Learned estimates of DFT results for materials that may not exist (not simulated directly)

At the ML-r2SCAN shifted to the HSE06 gap level, Sr₂YPO₆ [R-3] shows a n(0) of 1.9.